Estimated by a model fitted to DFT

Calculations on BiOI(001) (P4/nmm) deposited on InGaO3(0001) (P63/mmc) with ML-predicted r2SCAN+rVV10 yield a work of separation of 0.2 J/m^2.

Calculations on Mg2Ge(110) (Fm-3m) deposited on Ca4Sb2O(001) (I4/mmm) with ML-predicted r2SCAN+rVV10 yield a work of separation of 0.64 J/m^2.

Calculations on YbSi2(10-11) (P6/mmm) deposited on InGaN2(100) (Pmc21) [wurtzite (11-20)] with ML-predicted r2SCAN+rVV10 (remark: this method failed a lab check: work of separation) yield a work of separation of 1.9 J/m^2.

With ML-predicted r2SCAN+rVV10, we obtain for the SrMoO3(110)–V(110) interface (remark: this method has passed no lab check, and failed one on pairs that react) a work of separation of 3.46 J/m^2.

Calculations on V3B2(100) (P4/mbm) deposited on HfSiO4(110) (I41/amd) with ML-predicted r2SCAN+rVV10 (remark: this method failed a lab check: work of separation) yield a work of separation of 1.79 J/m^2.

With ML-predicted r2SCAN+rVV10, we obtain for the TaC(110)–Al3Sc(111) interface (remark: this method has passed no lab check, and failed one on pairs that react) a work of separation of 3.65 J/m^2.

Calculations on YSe(100) (Fm-3m) deposited on BeSe(100) (F-43m) with ML-predicted r2SCAN+rVV10 (remark: this method failed a lab check: work of separation) yield a work of separation of 0.71 J/m^2.

Calculations on I4/mcm Ta2Si(112) on Pm-3m BaNbO3(111) with ML-predicted r2SCAN+rVV10 yield a work of separation of 3.11 J/m^2.

Calculations on P-3m1 Ag2F(10-10) on I4/mmm Ca4As2O(001) with ML-predicted r2SCAN+rVV10 (remark: this method failed a lab check: work of separation) yield a work of separation of 1.91 J/m^2.

With ML-predicted r2SCAN+rVV10, we obtain for YB4(100) (P4/mbm) deposited on MnIr(110) (P4/mmm) a work of separation of 3.36 J/m^2.

Calculations on CoSi(100) (P213) deposited on GeTe(100) (Fm-3m) with ML-predicted r2SCAN+rVV10 (remark: this method failed a lab check: work of separation) yield a work of separation of 1.73 J/m^2.

With ML-predicted r2SCAN+rVV10, we obtain for I4/mmm Pt2Si(100) on R-3m RbTmO2(0001) (remark: this method failed a lab check: work of separation) a work of separation of 0.49 J/m^2.